According to ML-r2SCAN+rVV10, the TiN (110)/Sb (0001) interface (remark: this method failed a lab check) has a work of separation of 1.30 J/m².
According to ML-r2SCAN+rVV10, Na(110) on ZrC(001) (rock salt structure) (remark: this method failed a lab check) has a work of separation of 0.87 J/m².
According to ML-r2SCAN+rVV10, the ZnO (10−10)/W (110) interface (remark: this method failed a lab check) has a work of separation of 2.40 J/m².
At the ML-r2SCAN+rVV10 level, the Ta-terminated tungsten carbide-structured TaN (10−11)/CuAu (101) interface (remark: this method failed a lab check) shows a work of separation of 3.59 J/m².